Learned estimates of DFT results for real and hypothetical materials (not simulated directly)

When Hf₃Ge₃Se₄S₈ (P-1, #2) is calculated with ML-DFT (r2SCAN), the electronic contribution to the dielectric constant from r2SCAN is 6.82.